## (FH4)2Zn2P6O18·8H2O (P-1)
ML-r²SCAN+rVV10 results
hole mass: 11 m_e

## BaBi<sub>2</sub>O<sub>4</sub> (R-3c)
ML-r²SCAN results
hole mass: 2.7 m_e

## Sr<sub>2</sub>IrO<sub>5</sub> (C2)
ML-r²SCAN results
hole mass: 9 m_e

## Rb<sub>2</sub>CuTaS<sub>4</sub> (Fddd)
ML-r²SCAN+rVV10 results
hole mass: 2.8 m_e

## Ca<sub>2</sub>GaMo<sub>2</sub>WO<sub>12</sub> (P-1)
ML-r²SCAN+U results
hole mass: 11 m_e

## K<sub>4</sub>Nb<sub>2</sub>Ge<sub>8</sub>O<sub>23</sub> (P-1)
ML-r²SCAN results
hole mass: 16 m_e

## TlAg2AsS4 (I222)
ML-r²SCAN+rVV10 results
hole mass: 0.6 m_e

## Cs<sub>2</sub>Rb<sub>3</sub>Ba<sub>10</sub>Y<sub>5</sub>Te<sub>12</sub>O<sub>8</sub> (P-1)
ML-r²SCAN+rVV10 results
hole mass: 1.4 m_e

## HgGa<sub>2</sub>S<sub>2</sub> (C2/m)
ML-r²SCAN+rVV10 results
hole mass: 0.4 m_e

## Na3WO(SH)S3 (Pmn21)
ML-r²SCAN+rVV10 results
hole mass: 4 m_e

## Fr2EuCl4 (I4/mmm)
ML-r²SCAN+rVV10 results
hole mass: 22 m_e

## RaGa<sub>2</sub>Br<sub>6</sub> (R3)
ML-r²SCAN+rVV10 results
hole mass: 2.7 m_e